A fitted model's guesses (not simulated directly):

- Nb9Zr10N20 in I422, Zr_i migration, path: the easiest: ML-r²SCAN on a learned potential's paths migration barrier 1.67 eV